# A fitted model's guesses for known or invented materials

lutetium oxysulphide (No. 164) | ML-r2SCAN, averaged at 300 K, over all directions | mean hole mass: 1.0 mₑ
Tm2ZnCu2SeO4 (No. 4) | ML-r²SCAN | hole mass: 1.5 m_e
Ca2ThF8 (I4/mmm) | ML-r²SCAN | hole mass: 4 m_e
ZnPoI (No. 115) | ML-r2SCAN+rVV10 | hole mass: 0.6 m_e
Cr2Te2As2Se5 (R32) | ML-r2SCAN+rVV10, without spin-orbit coupling, averaged at 300 K, over all directions | mean hole mass: 0.8 mₑ
Ag2HfTeS6 (No. 163) | ML-r²SCAN | hole mass: 0.8 m_e
CsSb4F13 (No. 82) | ML-r²SCAN | hole mass: 9 m_e
AgHgRhF6 (No. 163) | ML-r²SCAN | hole mass: 7 m_e